ML estimates for real and hypothetical materials:

[ML-r²SCAN] Ni solute in Ti at 800 K: free energy of segregation to grain boundaries = -0.63 eV